ML estimates for possibly hypothetical materials (not simulated directly):

Q: What does ML-r2SCAN+rVV10 give for K2NaIrSe4 in P2/m?
A: The energy of the next same-spin conduction band above the lowest conduction band is 0.25 eV.

Task: estimate the ML-r²SCAN result for IrPTe in Cm.
Answer: energy of the next same-spin conduction band above the lowest conduction band 0.28 eV

Q: What does ML-r2SCAN+U give for CuPtGe2O7 in C2/m?
A: The energy of the next same-spin conduction band above the lowest conduction band is 0.13 eV.

Q: What does ML-r²SCAN give for Na4Pu3SbS8 in R-3m?
A: The energy of the next same-spin conduction band above the lowest conduction band is 0.01 eV.

Task: estimate the ML-r2SCAN+U result for ScInMo2O8 in P-3m1.
Answer: energy of the next same-spin conduction band above the lowest conduction band 0.06 eV

Q: What does ML-r2SCAN+U give for GaCoGeO4 in P4_122?
A: The energy of the next same-spin conduction band above the lowest conduction band is 1.00 eV.

Q: What does ML-r2SCAN+U give for Ba3Hf2MoO9 in C2/m?
A: The energy of the next same-spin conduction band above the lowest conduction band is 0.92 eV.

Q: What does ML-r2SCAN+rVV10 give for CoIr2SeS3 in R-3m?
A: The energy of the next same-spin conduction band above the lowest conduction band is 0.05 eV.

Q: What does ML-r²SCAN give for Rb2Na2Eu4Ta2O13 in C2/c?
A: The energy of the next same-spin conduction band above the lowest conduction band is 0.00 eV.

Q: What does ML-r2SCAN+U give for ZnMnUO5 in C2/c?
A: The energy of the next same-spin conduction band above the lowest conduction band is 0.03 eV.

Q: What does ML-r²SCAN give for potassium nickel phosphate in P2_1?
A: The energy of the next same-spin conduction band above the lowest conduction band is 0.01 eV.

Task: estimate the ML-r²SCAN result for Mg4MnS5 in C2/m.
Answer: energy of the next same-spin conduction band above the lowest conduction band 0.08 eV

Task: estimate the ML-r²SCAN result for LiFeSb2O7 in Pnna.
Answer: energy of the next same-spin conduction band above the lowest conduction band 0.17 eV

Task: estimate the ML-r2SCAN+U result for CeNiP2O8 in P-3m1.
Answer: energy of the next same-spin conduction band above the lowest conduction band 0.02 eV

Q: What does ML-r2SCAN+U give for MnFePdO6 in I41/a?
A: The energy of the next same-spin conduction band above the lowest conduction band is 0.06 eV.

Task: estimate the ML-r2SCAN+U result for Mo3Cr(PO4)6 in R3.
Answer: energy of the next same-spin conduction band above the lowest conduction band 0.02 eV

Task: estimate the ML-r2SCAN+U result for ZnSc2CrO6 in P1.
Answer: energy of the next same-spin conduction band above the lowest conduction band 1.89 eV

Task: estimate the ML-r2SCAN+U result for Ag2CuFe2(PO4)3 in C2/c.
Answer: energy of the next same-spin conduction band above the lowest conduction band 0.01 eV

Q: What does ML-r2SCAN+U give for Na2VO2F in C2/m?
A: The energy of the next same-spin conduction band above the lowest conduction band is 0.23 eV.

Q: What does ML-r2SCAN+rVV10 give for Ti3Fe4Ge3S14 in Pbca?
A: The energy of the next same-spin conduction band above the lowest conduction band is 0.01 eV.

Q: What does ML-r2SCAN+U give for Al2Cr4O9 in P-3c1?
A: The energy of the next same-spin conduction band above the lowest conduction band is 0.00 eV.

Q: What does ML-r2SCAN+U give for BaCo2GeO6 in P2_1?
A: The energy of the next same-spin conduction band above the lowest conduction band is 0.03 eV.

Task: estimate the ML-r2SCAN+U+rVV10 result for Mn2Ru3O6Cl in P2/c.
Answer: energy of the next same-spin conduction band above the lowest conduction band 0.03 eV

Task: estimate the ML-r²SCAN result for Ba6PuO8 in Fm-3m.
Answer: energy of the next same-spin conduction band above the lowest conduction band 0.04 eV

Task: estimate the ML-r2SCAN+U result for Y2Cr4O9 in R3m.
Answer: energy of the next same-spin conduction band above the lowest conduction band 0.04 eV

Q: What does ML-r2SCAN+rVV10 give for C8H8Cu2CoN6O11 in P-1?
A: The energy of the next same-spin conduction band above the lowest conduction band is 0.04 eV.

Q: What does ML-r2SCAN+U+rVV10 give for rubidium manganese trichloride in P6_3/mmc?
A: The energy of the next same-spin conduction band above the lowest conduction band is 0.00 eV.

Task: estimate the ML-r²SCAN result for Sc3MnGaS7 in P6_3.
Answer: energy of the next same-spin conduction band above the lowest conduction band 0.01 eV

Q: What does ML-r²SCAN give for Sr2CuF8 in P-1?
A: The energy of the next same-spin conduction band above the lowest conduction band is 0.49 eV.

Task: estimate the ML-r2SCAN+U result for Na3UO4 in I4/mmm.
Answer: energy of the next same-spin conduction band above the lowest conduction band 0.03 eV

Q: What does ML-r2SCAN+U give for MnFeIn2O6 in R3m?
A: The energy of the next same-spin conduction band above the lowest conduction band is 0.38 eV.

Task: estimate the ML-r2SCAN+U result for Ba6Mn6O16F in Cm.
Answer: energy of the next same-spin conduction band above the lowest conduction band 0.03 eV